Estimates, from a fitted model

Columns: ML-estimated melting temperature [K]; ML-estimated α_L [10⁻⁶/K]; ML-estimated formation energy [eV atom⁻¹]
Tb26Re8Sn9 = 1675 9.9 -0.53
Li2CdGeTe4 = 879 11.9 -0.57
LaNi = 1138 14.0 -0.27
KPrTe4Si = 1115 21.0 -1.00
OAu2 = 1071 2.4 -0.01
AgBi = 631 20.3 0.03
Nd4O = 1633 13.2 -1.21
cubic EuIn [Pm-3m] = 1252 20.9 -0.58
TlTe2I5 = 549 32.0 -0.25
Ga3Se2F2 = 924 14.8 -1.55
Sm2Y = 1320 12.0 -0.04
ytterbium disilicide = 1574 13.5 -0.55
MoFeSn = 1519 10.2 -0.01
AsSrSe3 = 973 17.6 -0.99
Pr0.9Al0.1B5.87 = 2854 6.0 -0.46
Cs4PbBr5.9F0.1 = 829 38.5 -1.77